Learned estimates of DFT results for materials that may not exist.

crystal; symmetry; method; electron effective mass including polaronic renormalisation [mₑ]
K6CaPd9S13; P-1, No. 2; ML-r2SCAN; 2.15
RbNa3Cr4O14; P1; ML-r2SCAN; 14.0
La2GaN3; C2/c, No. 15; ML-r2SCAN; 1.44
SrGa2O4; Imma; ML-r2SCAN; 0.44